the LaPt₅/GaP(001) metal-semiconductor junction was studied in ML-r2SCAN with HSE06 band edges (remark: this method failed a lab check), where its electron Schottky barrier equals 1.28 eV.